1. B$_{12}$H$_{36}$Cl$_{2}$As$_{4}$W [#121]: ML-r²SCAN+rVV10 shifted to the HSE06 gap photon energy at which the direct absorption coefficient reaches 10 μm⁻¹ 3.90 eV
2. P21/m Zn3Mo2O9(10-2) on R-3c Fe2O3(01-12): ML-r²SCAN+rVV10 interfacial dipole shift 0.26 eV
3. BaCa$_{5}$O$_{6}$ [#12]: ML-r²SCAN estimated band-gap deformation potential dE_g/d ln V 1.14 eV
4. Cs2MgP2O7 [C2/c]: ML-HSE refractive index n 1.559
5. Al4Ni [P-1]: ML-r²SCAN optical reflectivity R at 550 nm 68.7 %
6. CaTiZnGa$_{4}$N$_{6}$ [#113], at 300 K: ML-r²SCAN lattice heat conductivity 15.6 W/m-K
7. AlSb/In0.5Al0.5As0.5Sb0.5 on InAs0.875P0.125(001): ML-HSE06 with spin–orbit coupling estimated bandgap of AlSb 1.36 eV
8. B$_{4}$(SO$_{4}$)Te [#198]: ML-r²SCAN elastic modulus 33.5 GPa
9. Nb$_{2}$CoSe$_{4}$S$_{2}$ [#12]: ML-r²SCAN+rVV10 unscreened Drude plasma energy 2.19 eV
10. MnZrMoO$_{6}$ [#163]: ML-r²SCAN+U molecular-field ordering temperature 20.1 K
11. Zr$_{2}$Ta$_{2}$Rh [#139]: ML-r²SCAN small-sphere absorption in water over the 700–1350 nm range 4.08 μm²/μm³
12. CsSmO2 [P63/mmc, no. 194]: ML-r²SCAN shifted to the HSE06 gap RI at 589 nm (along c) 1.95
13. Se2GaGe [Fm-3m]: ML-r²SCAN D$_{calc}$ 5.90 g/cc
14. BaGa$_{4}$SbP$_{2}$ [#123]: ML-r²SCAN imaginary part of the dielectric constant due to interband transitions at 0.75 eV 19.0
15. Co$_{2}$RhPtGe$_{2}$ [#99]: ML-r²SCAN imaginary part of the dielectric constant due to interband transitions at 0.75 eV 32.3
16. Ca$_{2}$Pt$_{8}$Rh [#38]: ML-r²SCAN optical reflectivity R at 550 nm 65.2 %